Surrogate-model predictions for materials that may not exist:

Calculations on a neutral I vacancy defect (Vac_{I}) in La4AgI3 [#166] (I-rich) with ML-r2SCAN+rVV10 yield a defect formation energy of 3.3 eV.
Calculations on a substitutional As impurity at the S site (As_{S}) in Na4Zn3S5 [#62] with an ML model of the study of a defect (r2SCAN, against HSE06's band edges) (remark: further charges may be stable) yield a defect's formation energy in mid-gap, under the growth that favours it of 0.9 eV.